Output of a DFT surrogate for possibly hypothetical materials (not first-principles results).

With ML-DFT (r2SCAN), we obtain for As2CaRh (space group I4/mmm) a reflectance at 633 nm of 57.0 %.

With ML-DFT (r2SCAN), we obtain for AgAl3La2 (space group Fmmm) a reflectance at 633 nm of 50.5 %.

With ML-DFT (r2SCAN), we obtain for Hf2Ir3Si (space group R-3m) a reflectance at 633 nm of 54.1 %.

Calculations on AlCaInIr (space group C2/m) with ML-DFT (r2SCAN) yield a reflectance at 633 nm of 55.7 %.